Surrogate-model predictions

| formula | method | remark | result |
|---|---|---|---|
| P63/mmc V2AlC(0001) on Fd-3m YRh2(110) | ML-r2SCAN+rVV10 | - | work of separation per unit area 4.5 J/m² |
| film of fcc Cu (110) on A15 Nb₃Au (110) | ML-r2SCAN+rVV10 | - | work of separation per unit area 4.32 J/m² |
| P6/mmm TaB2(10-11) on Cmcm BaPd(010) | ML-r2SCAN+rVV10 | - | work of separation per unit area 1.47 J/m² |
| film of trigonal Sc₂C (0001) on cubic TiIr₃ (100) | ML-r2SCAN+rVV10 | - | work of separation per unit area 4.55 J/m² |
| film of tetragonal Ti₄O₅ (101) on trigonal AgScSe₂ (101̄0) | ML-r2SCAN+rVV10 | this method failed a lab check: work of separation | work of separation per unit area 2.16 J/m² |
| film of tetragonal Pr₂O₂Te (101) on scheelite-type HfGeO₄ (112) | ML-r2SCAN+rVV10 | - | work of separation per unit area 1.18 J/m² |
| P4/mmm NbIr(110) on Fm-3m Co2MnSi(110) | ML-r2SCAN+rVV10 | - | work of separation per unit area 4.76 J/m² |
| Fm-3m ZrN(100) on Fm-3m NdTe(100) | ML-r2SCAN+rVV10 | - | work of separation per unit area 1.16 J/m² |
| film of tetragonal Ba₂HfS₄ (001) on orthorhombic CsS (101) | ML-r2SCAN+rVV10 | - | work of separation per unit area 0.38 J/m² |
| film of monoclinic NbAs₂ (201̄) on tetragonal AgYTe₂ (001) | ML-r2SCAN+rVV10 | this method failed a lab check: work of separation | work of separation per unit area 0.89 J/m² |
| Cmcm ScGe(001) on I4/mmm Mn2Au(110) | ML-r2SCAN+rVV10 | - | work of separation per unit area 2.13 J/m² |
| Pm-3m ZrRh3(110) on P4mm BaTiO3(110) | ML-r2SCAN+rVV10 | this method failed a lab check: work of separation | work of separation per unit area 2.11 J/m² |
| film of cubic Co₂MnSi (110) on cubic NiAl (110) | ML-r2SCAN+rVV10 | - | work of separation per unit area 4.37 J/m² |
| film of cubic LaCd (100) on L12 HfIr₃ (111) | ML-r2SCAN+rVV10 | - | work of separation per unit area 3.47 J/m² |
| Tl(0001) on LaGaO3(100) (orthorhombic perovskite structure) | ML-r2SCAN+rVV10 | this method failed a lab check: a work of adhesion's change between two substrates | interface separation energy 0.62 J/m² |
| film of trigonal NiTe₂ (0001) on marcasite-type CuSe₂ (010) | ML-r2SCAN+rVV10 | - | work of separation per unit area 0.38 J/m² |
| Pm-3m SrHg(110) on P4/nmm LaSF(101) | ML-r2SCAN+rVV10 | this method failed a lab check: work of separation | work of separation per unit area 0.9 J/m² |
| film of NaCl-type HoAs (100) on tetragonal K₂MgH₄ (001) | ML-r2SCAN+rVV10 | this method failed a lab check: work of separation | work of separation per unit area 0.64 J/m² |
| film of orthorhombic Mo₂C (010) on monoclinic Ni₃Sn₄ (100) | ML-r2SCAN+rVV10 | - | work of separation per unit area 3.66 J/m² |
| film of orthorhombic GeF₂ (101) on orthorhombic AlGaN₂ (010) [wurtzite (10-10)] | ML-r2SCAN+rVV10 | - | work of separation per unit area 1.25 J/m² |
| film of tetragonal CuAl₂ (110) on rhombohedral RbHoSe₂ (101̄1) | ML-r2SCAN+rVV10 | this method failed a lab check: work of separation | work of separation per unit area 0.7 J/m² |
| Fm-3m Pd(110) on P21/c NdCuS2(001) | ML-r2SCAN+rVV10 | this method failed a lab check: work of separation | work of separation per unit area 2.21 J/m² |
| film of orthorhombic AlTaO₄ (010) on cubic PbTe (100) | ML-r2SCAN+rVV10 | - | work of separation per unit area 0.74 J/m² |
| P4/mmm NbIr(101) on Pm-3m LaCd(111) | ML-r2SCAN+rVV10 | - | work of separation per unit area 2.72 J/m² |